Cu4Ga2Ba(031) (Fddd, No. 70) by ML-DFT (r2SCAN) → work function 3.28 eV
K3InN (Pm-3m), (110) surface by ML-DFT (r2SCAN) → work function 1.92 eV
Ir2TiMg2(10-11) (P-3m1, No. 164) by ML-DFT (r2SCAN) → work function 3.58 eV
Nb3Ti2Hf(01-11) (P3m1, No. 156) by ML-DFT (r2SCAN) → work function 3.61 eV
Zr4N3 (P4/mmm), (201) surface by ML-DFT (r2SCAN) → work function 2.83 eV
Ir2CrO7(100) (P21/c, No. 14) by ML-DFT (r2SCAN) → work function 6.64 eV
LaAg2Zn3 (P6/mmm), (20-21) surface by ML-DFT (r2SCAN) → work function 3.52 eV
GaBeTi(21-30) (P63/mmc, No. 194) by ML-DFT (r2SCAN) → work function 4.54 eV